C10F17N3O5S (space group P21) was studied in ML-HSE06, where its estimated bandgap equals 5.26 eV.
Within ML-DD-r²SCANH with spin-orbit coupling, Rb2BiSbF8 (space group P21) is found to have an estimated bandgap of 7.22 eV.
Rb4V2(O2)2F8·H2O (space group C2/c) was studied in ML-HSE06, where its estimated bandgap equals 4.28 eV.
Within ML-HSE06, Ba9Sc2O12 (space group Cmcm) is found to have an estimated bandgap of 3.73 eV.